## CrSBr in P-3m1
ML-r2SCAN+U+rVV10 and HSE06 results
static relative permittivity: 8.1

## PbTi4O9 in Pmmn, Pb migration by the vacancy mechanism, charge: 2, path: the easiest
ML-HSE06 on a learned potential's paths results
activation energy for migration: 1.65 eV

## orthorhombic Ru4Si3(001) deposited on cubic NiAl(110)
ML-r2SCAN+rVV10 results
remark: this method failed a lab check
work of separation: 3.50 J/m2

## monoclinic KCu3Te2 in #12, copper-site vanadium
ML-HSE06 hybrid DFT results
remark: further charges may be stable
E(0/1-) - E_VBM: 1.15 eV

## amorphous B92N8 (3.284 g/cm3)
ML-r2SCAN+rVV10 results
remark: a learned potential made the glass
Young's modulus (Y): 671 GPa

## orthorhombic SrSc2S4 in #62, Zr(Sc)
ML-r2SCAN with HSE06 band edges results
remark: further charges may be stable
E(1+/0) - E_VBM: 2.12 eV

## triclinic SnPF in #2
ML-r2SCAN meta-GGA results
remark: without LO-TO splitting
maximum zone-center phonon frequency (no LO-TO splitting): 447 cm⁻¹

## orthorhombic NiRh in #51, (001) facet
ML-r2SCAN meta-GGA results
work function: 4.83 eV

## RbK2AlAs2 in Ibam, temperature: 300
ML-r2SCAN meta-GGA results
mean κ_lat at 300 K with no phonon–isotope scattering (r2SCAN phonon BTE): 1.16 W/m·K

## monoclinic ZnCr2O6 in #12
ML-HSE06 hybrid DFT results
estimated energy gap: 2.56 eV

## triclinic NiIn3Se5 in #1
ML-HSE06+D3 results
estimated energy gap: 1.33 eV

## MnAsS3 in C2/m, (40-1) surface
ML-r2SCAN+rVV10 results
ionization potential: 5.69 eV